ML-r²SCAN with hybrid band edges predicts that amorphous Nb0.8Zr0.2O2.4 on 4H-SiC (remark: a learned potential made the glass; this method failed a lab check) has a conduction band offset E_c(Nb0.8Zr0.2O2.4) − E_c(4H-SiC) of -0.2 eV.
ML-r²SCAN with hybrid band edges gives an a-Hf0.9Tb0.1O1.95/GaN stack (remark: a learned potential made the glass; this method failed a lab check; 4f levels left out) a conduction band offset E_c(Hf0.9Tb0.1O1.95) − E_c(GaN) of 1.8 eV.
ML-r²SCAN with hybrid band edges gives an a-P0.7Zn0.3O2.05/GaN stack (remark: a learned potential made the glass; this method failed a lab check) a conduction band offset E_c(P0.7Zn0.3O2.05) − E_c(GaN) of 3.8 eV.
ML-r²SCAN with hybrid band edges gives an a-Hf2Sc2O7/ML WSe2 stack (remark: a learned potential made the glass; this method failed a lab check) a conduction band offset E_c(Hf2Sc2O7) − E_c(WSe2) of 1.8 eV.
ML-r²SCAN with hybrid band edges predicts that an a-Ga0.9Nb0.1O1.6/SiGe3 stack (remark: a learned potential made the glass; this method failed a lab check) has a conduction band offset E_c(Ga0.9Nb0.1O1.6) − E_c(SiGe3) of 0.3 eV.
ML-r²SCAN with hybrid band edges predicts that an a-Zr0.6Hf0.4O1.22N0.52/ML MoTe2 stack (remark: a learned potential made the glass; this method failed a lab check) has a conduction band offset E_c(Zr0.6Hf0.4O1.22N0.52) − E_c(MoTe2) of 1.1 eV.
ML-r²SCAN with hybrid band edges gives an a-Ta0.8Mg0.2O/GaN stack (remark: a learned potential made the glass; this method failed a lab check) a conduction band offset E_c(Ta0.8Mg0.2O1) − E_c(GaN) of 1.0 eV.
ML-r²SCAN with hybrid band edges gives an a-Sc0.9Zr0.1O1.55/GaAs stack (remark: a learned potential made the glass; this method failed a lab check) a conduction band offset E_c(Sc0.9Zr0.1O1.55) − E_c(GaAs) of 1.9 eV.